Estimates for ideal, clean interfaces

{"compound": "Pm-3m Ca3SnO(110) on I-42d MgGeP2(110)", "method": "ML-r2SCAN+rVV10", "work of separation (WoS) [J m⁻²]": 1.28}
{"compound": "Ca(100)/Pd(110) stack", "method": "ML-r2SCAN+rVV10", "work of separation (WoS) [J m⁻²]": 3.79}
{"compound": "Ta2Ni(110)/MoP(10-11) stack", "method": "ML-r2SCAN+rVV10", "work of separation (WoS) [J m⁻²]": 5.03}
{"compound": "P-62m Pd2Si(10-10) on C2/c ZnSiO3(110)", "method": "ML-r2SCAN+rVV10", "remark": "this method failed a lab check: work of separation", "work of separation (WoS) [J m⁻²]": 1.51}
{"compound": "Hf3Ge(110)/Mo2GaC(0001) stack", "method": "ML-r2SCAN+rVV10", "work of separation (WoS) [J m⁻²]": 5.25}
{"compound": "Pm-3m Cu3Au(100) on R-3m Sb(01-15)", "method": "ML-r2SCAN+rVV10", "work of separation (WoS) [J m⁻²]": 1.7}
{"compound": "Fm-3m PmPo(100) on Pa-3 MgSe2(100)", "method": "ML-r2SCAN+rVV10", "remark": "this method failed a lab check: work of separation", "work of separation (WoS) [J m⁻²]": 1.06}
{"compound": "MgSiN2(100)/KBr(100) stack", "method": "ML-r2SCAN+rVV10", "work of separation (WoS) [J m⁻²]": 0.41}
{"compound": "PtSn2(111)/NiGe(101) stack", "method": "ML-r2SCAN+rVV10", "work of separation (WoS) [J m⁻²]": 1.7}
{"compound": "P4/nmm PbClF(001) on P42/mnm ZnSb2O6(100)", "method": "ML-r2SCAN+rVV10", "work of separation (WoS) [J m⁻²]": 0.38}
{"compound": "Pt2Ge(10-10)/Co2Si(100) stack", "method": "ML-r2SCAN+rVV10", "work of separation (WoS) [J m⁻²]": 4.44}
{"compound": "ZrCl2(0001)/ZnSnSb2(110) stack", "method": "ML-r2SCAN+rVV10", "work of separation (WoS) [J m⁻²]": 0.16}